Machine-learning estimates, not calculations

{"compound": "CsCl-type NdCd(100)/hexagonal WC(10-11) interface", "method": "estimated r2SCAN+rVV10", "work of separation [J/m²]": 3.55}